| crystal | symmetry | functional | remark | result |
|---|---|---|---|---|
| monoclinic Sr4PdZn | #15 | ML-r2SCAN | - | plasma energy ħω_p 2.29 eV |
| non-crystalline (In2O3)0.57(SnO2)0.347(Al2O3)0.083 | - | ML-r2SCAN+rVV10 | a learned potential made the glass | Young modulus 115 GPa |